Machine-learning estimates, not calculations

When a pair made of Ni incorporated on the Y sublattice and Ge incorporated on the Y sublattice in C-type Y2O3 is calculated with ML-HSE (remark: shallow levels aren't counted), the (0/2-) charge transition level above the VBM is 3.85 eV.

When a pair made of Sr incorporated on the Ge sublattice and Ag incorporated on the Ge sublattice in α-quartz GeO2 (#152) is calculated with estimated HSE (remark: shallow levels aren't counted), the (0/-) charge transition level above the VBM is 1.82 eV.

We ran surrogate HSE on Zn on Ti's site next to interstitial vanadium (V, which isn't a vacancy) in rutile TiO2 (P42/mnm) (remark: shallow levels aren't counted) and found that its (3+/+) charge transition level above the VBM is 0.49 eV.

When a pair made of Y incorporated on the Be sublattice and C incorporated on the Be sublattice in wurtzite BeO is calculated with surrogate HSE (remark: shallow levels aren't counted), the (3-/5-) charge transition level above the VBM is 9.24 eV.

We ran ML-predicted HSE on a pair made of C incorporated on the La sublattice and C incorporated on the La sublattice in hexagonal La2O3 (#164) (remark: shallow levels aren't counted) and found that its (0/2-) charge transition level above the VBM is 3.8 eV.

When a pair made of Li incorporated on the Hf sublattice and Li incorporated on the Hf sublattice in ferroelectric orthorhombic HfO2 is calculated with ML-HSE (remark: shallow levels aren't counted), the (-/2-) charge transition level above the VBM is 1.32 eV.

We ran surrogate HSE on a pair made of a F interstitial and Ti incorporated on the Hf sublattice in ordered Hf0.5Zr0.5O2 (#7) (ordered mixed crystal) (remark: shallow levels aren't counted) and found that its (+/0) charge transition level above the VBM is 0.74 eV.

We ran ML-estimated HSE on a pair made of Cd incorporated on the Si sublattice and Al incorporated on the Si sublattice in beta-Si3N4 (#176) (remark: shallow levels aren't counted) and found that its (0/-) charge transition level above the VBM is 0.7 eV.